Estimated by a model fitted to DFT

Calculations on interstitial Co atoms carrying total charge 0 in SiC (space group P63mc) (4H) with surrogate r2SCAN yield a migration energy of 1.5 eV.